Estimated by a model fitted to DFT

One As atom in place of a host Hf atom adjacent to an interstitial H atom in o-HfO2 (space group Pca21) was studied in estimated HSE06 (remark: shallow levels aren't counted), where its transition level below conduction band (+2/0) equals 2.98 eV.